Note: every value here is a machine-learned estimate of the named method's result; none was calculated or measured. Some random noise has been added.

The short answer is that the ML-estimated DFT-r2SCAN best-site segregation energy for one titanium atom in an interstitial position at the junction of Rh (fcc) and Si(001) (remark: an idealized interface) is -2.4 eV.
For the association energy for neutral pair from neutral constituents (> 0 is attractive) for the bismuth–scandium complex (Bi(O)–Sc(i)) in wurtzite beryllium monoxide, the ML-estimated DFT-HSE06 value is 3.2 eV.
As for the complex formed by a substitutional sulfur impurity at the carbon site and the nickel interstitial (S(C)–Niᵢ) in 4H-carborundum, the pairing energy (neutral defects, positive = bound) with ML-estimated DFT-HSE06 comes out at 1.0 eV.
Using ML-estimated DFT-r2SCAN, we find that the work of adhesion (energy per area to part the interface into relaxed surfaces, leaving the impurity where the energy is lower) for the Ga(010)/WSi₂(101) interface after the addition of sulfur at a coverage of 1.12 ML (remark: not checked against measurements) is 0.89 J/m^2.
As for the dopant-decorated vacancy BeN3V in diamond-cubic germanium (#227) (remark: all defects neutral), the cumulative binding energy with ML-estimated DFT-HSE06 comes out at 6.1 eV.
In ML-estimated DFT-HSE06, the association energy (neutral defects, energy cost of separating the pair) associated with a vacancy of Si next to interstitial Pd in HfSiO4 (I41/amd) is about 9.0 eV.
Next is C on O's site next to Si on O's site in wurtzite ZnO (P63mc), where ML-estimated DFT-HSE06 puts the binding energy of the complex for neutral defects (energy cost of separating the pair) at 2.5 eV.
For the interface segregation energy for Rh on Si(001) with interstitial hydrogen at the interface (remark: an idealized interface), the ML-estimated DFT-r2SCAN value is about -1.3 eV.
ML-estimated DFT-r2SCAN puts the minimum segregation energy (interface minus semiconductor interior, at the most favourable site) for an interstitial zirconium atom at the buried interface of SrSi-covered SiGe(110) (remark: an idealized interface) at -1.8 eV.
For the TiN(001)/Mo-terminated Mo₃Si(110) interface after the addition of nitrogen at an areal density of 12.9 nm^-2 (remark: this method has passed no lab check, and failed one on pairs that react), the relaxed separation work expected from ML-estimated r2SCAN+rVV10 is about 1.8 J/m^2.
For the HfSn/Ge(001) heterointerface hosting boron at a site normally held by Ge (remark: an idealized interface), the segregation energy (energy change on moving the dopant from inside the semiconductor to its most stable interface site) at the ML-estimated DFT-r2SCAN level of theory is about -1.0 eV.
Estimated relaxed adhesion energy (work per area to split the interface, minimized over which surface keeps the impurity) for a film of Zn(0001) on Ti-terminated Ti₂AlC(0001) with phosphorus at a dose of 5.3e14 cm^-2 at the interface (remark: this method has passed no lab check, and failed one on pairs that react) (ML-estimated r2SCAN+rVV10): 1.9 J/m^2.
Checked the ML-estimated DFT-HSE06 sequential binding energy (energy with which the preformed neutral cluster holds one further neutral interstitial) for a single fluorine interstitial held at the dopant-decorated vacancy As3V in diamond cubic Si (Fd-3m) and got about 3.0 eV.
Checked the ML-estimated DFT-HSE06 E$_{b}$ for neutral defects (energy released on pairing) for a Fe-for-Si substitution complexed with interstitial Sc in zinc-blende Si$_{0.5}$Ge$_{0.5}$ (F$\bar{4}$3m, no. 216, ordered mixed crystal) and got about 2.5 eV.
When the Zn(0001)/MoSi₂(110) junction incorporating 0.62 ML of nitrogen (remark: this method has passed no lab check, and failed one on pairs that react) is treated with ML-estimated r2SCAN+rVV10, the interfacial work of separation is about 1.3 J/m^2.
We report the ML-estimated DFT-r2SCAN relaxed separation energy per unit area for an interface holding 8.8e14 atoms/cm² of aluminum between In(101) and baddeleyite-structured ZrO₂(111) (remark: not checked against measurements) as about 0.82 J/m^2.
The table lists the ML-estimated DFT-r2SCAN separation energy per unit area (after relaxation, impurity kept on the side that minimizes the energy) for an overlayer of Ga(010) on TaB(111) with 6.8 aluminum atoms per square nanometre at the buried interface (remark: not checked against measurements) as 2.35 J/m^2.
